Estimates, from a fitted model

# ML-estimated heat conductivity [W/(cm K)]; ML-estimated Debye temperature [kelvins]; ML-estimated formation energy [eV/atom]; ML-estimated bulk modulus B [GPa]; ML-estimated volume per atom [Å³]
K3InP2: 0.0152 225 -0.52 22.5 31.5
Au₃Cs₂In: 0.100 117 -0.34 28.8 31.1
KGa2.268Al3.402: 0.204 326 -0.16 49.5 22.0
Cu21Al6P2: 0.378 331 -0.19 131 12.43
BBr₀.₆Cl₂.₄: 0.0159 128 -1.0 6.1 27.7
TaSbNi2: 0.130 229 -0.36 169 14.57
GdCe₀.₉₂Nd₀.₀₈S₃ [Pnma]: 0.0111 283 -2.4 81 23.4
AgAs₂: 0.0397 215 0.01 65 20.9
AgRbSe: 0.0088 176 -0.79 28.1 28.4
B₂Bi₂Ge₃Mg₃O₁₅: 0.0194 441 -2.2 106 11.58
As2BeNa4 [R-3m]: 0.0236 269 -0.50 25.2 25.2
Al₁₀Fe₂Ho: 0.065 499 -0.32 112 15.67
Cd₀.₆₆Mn₀.₃₄Te [F4̄3m]: 0.0176 157 -0.51 38.7 32.8
CdH₂: 0.0370 243 0.17 28.4 12.43
RbNa0.97Li0.03S2O7: 0.0108 308 -1.9 25.6 14.78
C₃Pt₂: 0.261 322 0.31 198 11.72
Mg₂Si₀.₉₂Ge₀.₀₈: 0.0494 569 -0.23 55 21.4